bilayer LuSe3
functional: ML-r2SCAN+rVV10
remark: this method failed a lab check
work of separation: 0.385 J/m²

two-layer CdGe2O2Cl2 slab
functional: ML-r2SCAN+rVV10
remark: this method failed a lab check
work of separation: 0.296 J/m²

two-layer CuNH3Te slab
functional: ML-r2SCAN+rVV10
remark: this method failed a lab check
work of separation: 0.356 J/m²

two-layer CuAlP2Te6 slab
functional: ML-r2SCAN+rVV10
remark: this method failed a lab check
work of separation: 0.289 J/m²

two-layer HgBi2S4 slab
functional: ML-r2SCAN+rVV10
remark: this method failed a lab check
work of separation: 0.501 J/m²

bilayer Nb2CS2
functional: ML-r2SCAN+rVV10
remark: this method failed a lab check
work of separation: 0.384 J/m²

two-layer NbI2Br2 slab
functional: ML-r2SCAN+rVV10
remark: this method failed a lab check
work of separation: 0.211 J/m²

bilayer PbBi2Te2S2
functional: ML-r2SCAN+rVV10
remark: this method failed a lab check
work of separation: 0.291 J/m²

bilayer Hg3AsSe4I
functional: ML-r2SCAN+rVV10
remark: this method failed a lab check
work of separation: 0.314 J/m²

two-layer VTe2 slab
functional: ML-r2SCAN+rVV10
remark: this method failed a lab check
work of separation: 0.361 J/m²

two-layer Mn3Te4 slab
functional: ML-r2SCAN+rVV10
remark: this method failed a lab check
work of separation: 0.505 J/m²

two-layer CrCoTe4 slab
functional: ML-r2SCAN+rVV10
remark: this method failed a lab check
work of separation: 0.513 J/m²

two-layer Sb2S3 slab
functional: ML-r2SCAN+rVV10
remark: this method failed a lab check
work of separation: 0.291 J/m²

two-layer PbF4 slab
functional: ML-r2SCAN+rVV10
remark: this method failed a lab check
work of separation: 0.437 J/m²

two-layer TaFe2S3 slab
functional: ML-r2SCAN+rVV10
remark: this method failed a lab check
work of separation: 0.332 J/m²

two-layer BiSe2 slab
functional: ML-r2SCAN+rVV10
remark: this method failed a lab check
work of separation: 0.338 J/m²

two-layer C2SeS slab
functional: ML-r2SCAN+rVV10
remark: this method failed a lab check
work of separation: 0.222 J/m²

two-layer CuC2AsH2I slab
functional: ML-r2SCAN+rVV10
remark: this method failed a lab check
work of separation: 0.247 J/m²

two-layer YBr2 slab
functional: ML-r2SCAN+rVV10
remark: this method failed a lab check
work of separation: 0.195 J/m²

bilayer FeCl3
functional: ML-r2SCAN+rVV10
remark: this method failed a lab check
work of separation: 0.192 J/m²

two-layer V3RhSe8 slab
functional: ML-r2SCAN+rVV10
remark: this method failed a lab check
work of separation: 0.374 J/m²

two-layer MgCl2 slab
functional: ML-r2SCAN+rVV10
remark: this method failed a lab check
work of separation: 0.168 J/m²

bilayer InSb2S4Cl
functional: ML-r2SCAN+rVV10
remark: this method failed a lab check
work of separation: 0.412 J/m²